Surrogate-model predictions

crystal & symmetry & case & functional & remark & result \\
\hline
β-Ga2O3 & - & N_O substitutional defect with Cd substituting for Ga as its nearest neighbour & ML-HSE06 & - & neutral-state association energy 1.14 eV \\
4H-SiC & P63mc & S replacing a C atom paired with S substituting for C & ML-HSE06 & - & binding energy with the Fermi level at the valence band's top -1.84 eV \\
monoclinic HfO2 & - & N_i interstitial beside a vacancy on the Hf site & estimated HSE06 & - & binding energy (positive if they attract) (between neutral defects) 4.99 eV \\
BN & F-43m & V_N-F_i pair & ML-HSE06 & - & complex binding energy, v_N(-1) + F_i(-1) → v_N–F_i(-2) 1.76 eV \\
rutile GeO2 & P42/mnm & Ga-on-O substitution as a nearest neighbour of W substituting for Ge & estimated HSE06 & - & binding energy with the Fermi level at the conduction band's bottom 1.16 eV \\
wurtzite GaN & - & Ba_Ga-V_Ga pair & ML-HSE06 & - & binding energy of the complex formed via Ba_Ga(-1) + v_Ga(-2) → Ba_Ga–v_Ga(-3) 0.57 eV \\
β-Si3N4 & - & single Ca atom replacing Si as a nearest neighbour of the C interstitial & estimated HSE06 & - & reaction energy gain for Ca_Si(-2) + C_i(+1) → Ca_Si–C_i(-1) 2.16 eV \\
wurtzite AlN & - & complex of W in place of one Al atom and a vacant Al site & ML-estimated HSE06 & - & binding energy evaluated at mid-gap 3.16 eV \\
monoclinic ZrO2 & - & Mo_Zr-V_O complex & estimated HSE06 & shallow levels aren't counted & ε(-1/-2) referenced to the valence band edge 4.78 eV \\
zinc-blende InP & F-43m & V_In-O_i complex & ML-predicted HSE06 & - & reaction energy gain for v_In(0) + O_i(0) → v_In–O_i(0) 1 eV \\
alpha-Al2O3 & R-3c & iron substituting for aluminum next to a scandium atom occupying an aluminum site & estimated HSE06 & shallow levels aren't counted & thermodynamic charge transition level (0/-1) from the valence band 4.15 eV \\
ZnO & P63mc & chromium migration by the interstitial mechanism, wurtzite, charge 0 & estimated r2SCAN & - & diffusion barrier 0.89 eV \\
AlAs & F-43m & +1 state of interstitial N, zinc-blende & surrogate r2SCAN & - & hopping barrier for long-range diffusion 1.63 eV \\
diamond cubic Si & Fd-3m & nearest-neighbor pair of interstitial silicon and platinum on the silicon site & ML-HSE06 & - & binding energy (attraction positive) for Pt_Si(-1) + Si_i(0) → Pt_Si–Si_i(-1) 2.42 eV \\
zinc-blende GaAs & - & Nb_Ga substitution beside Ge substituting for Ga & estimated HSE06 & shallow levels aren't counted & CBM-referenced depth of ε(+2/+1) 0.93 eV \\
germanium & - & P_Ge bound to a nearest-neighbour Ge vacancy carrying total charge +1 & surrogate r2SCAN & - & hopping barrier for long-range diffusion 1.41 eV \\